Predictions of a model fitted to DFT for real and hypothetical materials (not calculations)

Calculations on the cubic LuNiSb (110)/cubic BeSe (100) interface with ML-r2SCAN+rVV10 with HSE06 band edges yield a valence-band offset (LuNiSb minus BeSe) of 1.7 eV.

Calculations on the tetragonal Bi2O2Se (112)/hexagonal K3As (10-10) interface with ML-r2SCAN+rVV10 with HSE06 band edges yield a valence-band offset (Bi2O2Se minus K3As) of -1.1 eV.